Output of a DFT surrogate for possibly hypothetical materials (not calculations).

Calculations on the (10-12) surface of Cl6HgKY (space group P-31c) with ML-r2SCAN+rVV10 yield an E_vac − E_VBM of 7.36 eV.
With ML-DFT-r2SCAN, we obtain for the (0001) surface of octalithium silicate (space group R-3) an E_vac − E_VBM of 4.11 eV.
Calculations on the (0001) surface of HgO6PdU (space group P312) with ML-DFT-r2SCAN yield an E_vac − E_VBM of 7.00 eV.
With ML-DFT-r2SCAN, we obtain for the (001) surface of GeCd3S4 (space group I-42m) an E_vac − E_VBM of 5.34 eV.
Calculations on the (11-1) surface of Ca2Mg5Si8O22F2 (space group C2/m) with ML-DFT-r2SCAN yield an E_vac − E_VBM of 6.75 eV.
Calculations on the (01-15) surface of HfK3La3S8 (space group R-3m) with ML-DFT-r2SCAN yield an E_vac − E_VBM of 4.94 eV.
Calculations on the (101) surface of SbOCl (space group Pnma) with ML-r2SCAN+rVV10 yield an E_vac − E_VBM of 6.53 eV.
Calculations on the (001) surface of Au2SSe2Sr (space group Pnnm) with ML-r2SCAN+rVV10 yield an E_vac − E_VBM of 5.29 eV.
Calculations on the (010) surface of sodium orthovanadate (space group Pmn21) with ML-DFT-PBEsol yield an E_vac − E_VBM of 5.04 eV.
Calculations on the (001) surface of copper germanate (space group Pmma) with ML-DFT-r2SCAN yield an E_vac − E_VBM of 7.11 eV.
Calculations on the (001) surface of BaGa2Nd2O7 (space group P21/c) with ML-DFT-r2SCAN (remark: 4f levels left out) yield an E_vac − E_VBM of 5.26 eV.
With ML-DFT-r2SCAN, we obtain for the (110) surface of CuLiTe (space group F-43m) an E_vac − E_VBM of 4.10 eV.
With ML-DFT-r2SCAN, we obtain for the (010) surface of H2NaO4Sb (space group P-1) an E_vac − E_VBM of 6.28 eV.
With ML-DFT-r2SCAN, we obtain for the (0001) surface of Be2N2Zn (space group R-3m) an E_vac − E_VBM of 4.28 eV.
Calculations on the (02-21) surface of SiSb(PO4)3 (space group R-3) with ML-DFT-r2SCAN yield an E_vac − E_VBM of 7.88 eV.
Calculations on the (101) surface of Cs2Li2GeS4 (space group P-1) with ML-DFT-r2SCAN yield an E_vac − E_VBM of 4.45 eV.